Surrogate-model predictions

Within surrogate HSE06, the nearest-neighbour pair of Re on the Hf sublattice and the Sn-on-Hf substitution in baddeleyite-type HfO2 (remark: shallow levels aren't counted) is found to have a position of the +2/+1 level above the VBM of 2.61 eV.